Surrogate-model predictions

## wurtzite GaN (P63mc), complex of the Hf_Ga substitutional defect and an interstitial Cu atom at nearest-neighbour separation
surrogate HSE06 results
remark: shallow levels aren't counted
depth of the +2/0 level below the CBM: 0.7 eV

## WSe2 (P63/mmc), interstitial niobium diffusion, bulk 2H, charge +1
ML-estimated r2SCAN results
hopping barrier for long-range diffusion: 1.58 eV